# Learned estimates of DFT results for possibly hypothetical materials (not simulated directly)

ML-HSE06 + spin-orbit coupling gives MgS0.3125Te0.6875/In0.6875Ga0.3125As0.6875P0.3125 on InP(001) (remark: this method failed a lab check) a VBO (first layer − the second layer) of -0.48 eV.